Estimates for ideal, clean interfaces

Immm CsS(101) on Pna21 ZnSiN2(010) by ML-estimated r2SCAN+rVV10 → work of separation 0.43 J/m²
hexagonal Dy(10-10)/tetragonal Hf3Ge2(100) interface by ML-estimated r2SCAN+rVV10 → work of separation 2.77 J/m²
cubic ZrC(100)/cubic TaC(100) interface by ML-estimated r2SCAN+rVV10 → work of separation 1.39 J/m²
L12 ThRh3(100)/hexagonal MoC(10-10) interface by ML-estimated r2SCAN+rVV10 → work of separation 5.87 J/m²